Estimated by a model fitted to DFT

[surrogate r2SCAN+rVV10] SrMg2N2(0001) deposited on cesium tellurium chloride (111): work of separation = 0.39 J m⁻²
[surrogate r2SCAN+rVV10] Zr2InN(0001) deposited on platinum(110): work of separation = 6.05 J m⁻²
[surrogate r2SCAN+rVV10] zirconia(111) (baddeleyite structure)/silver(001) interface (remark: this method failed a lab check: a work of adhesion's change between two substrates): work of separation = 0.69 J m⁻²
[surrogate r2SCAN+rVV10] P63/mmc Ru(0001) on R-3m KNdTe2(0001) (remark: this method failed a lab check: work of separation): work of separation = 0.5 J m⁻²
[surrogate r2SCAN+rVV10] hexagonal cobalt(0001) deposited on Ca3GeO(110) (remark: this method failed a lab check: work of separation): work of separation = 2.01 J m⁻²
[surrogate r2SCAN+rVV10] F-43m TiCoSb(110) on P21/c As2S3(010): work of separation = 1.52 J m⁻²
[surrogate r2SCAN+rVV10] dicobalt boride (101) deposited on copper dialuminide (211): work of separation = 3.96 J m⁻²
[surrogate r2SCAN+rVV10] Pm-3m LaPd3(100) on I4/mmm Hf3Te2(001): work of separation = 1.37 J m⁻²